Rough figures, taken from calculations and perturbed at random

Calculations on the V_O defect paired with the Si-on-Hf substitution at nearest-neighbour distance in polar orthorhombic HfO2 with approximate HSE06 yield a (-2/-3) level measured from the valence band maximum of 5.16 eV.